Estimates, from a fitted model

For each compound: ML-estimated refractive index n; ML-estimated bulk modulus B [GPa]; ML-estimated Young's modulus [GPa]; ML-estimated static dielectric constant
CuTiO3 is 2.30 90 135 19.1
TlTcO<sub>4</sub> is 2.15 23.1 22.2 13.0
Be<sub>2</sub>Ge<sub>0.25</sub>Si<sub>0.75</sub>O<sub>4</sub> is 1.66 191 250 6.1
TePO<sub>4</sub>F is 1.81 39.3 67 11.9
GeSe<sub>0.7</sub>S<sub>0.3</sub> is 3.74 37.7 49.1 21.4
KAl0.22Te1.78O6 is 2.04 97 114 11.8
In<sub>6</sub>PbS<sub>10</sub> is 2.87 56 62 28.9
KDyPd<sub>6</sub>O<sub>8</sub> is 2.76 183 145 14.9
Eu2Te2W2O13 is 2.08 78 99 16.9
Bi<sub>9</sub>As<sub>2</sub>ClO<sub>18</sub> is 2.29 60 69 34.3
KCoCl<sub>3</sub> is 1.68 22.1 25.8 6.4
Rb<sub>0.89</sub>Na<sub>0.11</sub>FeS<sub>2</sub>O<sub>8</sub> is 1.69 36.6 64 8.1
K<sub>2</sub>Ni<sub>2</sub>(TeO<sub>4</sub>)<sub>3</sub> is 1.80 71 97 8.2
Eu2Hf2CuS2O14 is 1.81 89 110 10.7
Ca<sub>0.2</sub>Ba<sub>0.8</sub>SO<sub>4</sub> (Pnma) is 1.63 55 56 10.4
K<sub>3</sub>PrAs<sub>2</sub>O<sub>8</sub> is 1.67 51 68 10.8
AlAs<sub>2</sub> (P6/mmm) is 3.65 61 98 18.1
In0.4AgGa0.6S2 is 2.44 58 51 8.8
Mg<sub>2</sub>SO<sub>3</sub>F<sub>2</sub> is 1.51 63 94 5.8
Ba<sub>3</sub>Pd<sub>2</sub>Br<sub>6</sub>Cl<sub>4</sub> is 1.93 24.5 25.5 7.6
CsIn<sub>2</sub>Se<sub>3</sub>Br is 2.19 15.9 23.0 9.0
Cr<sub>2</sub>GeO<sub>4</sub> is 2.33 133 170 12.4
Rb2CuF4 (Pnma) is 1.47 33.9 41.4 6.1
Nd2Sn4O11 is 2.01 165 187 14.5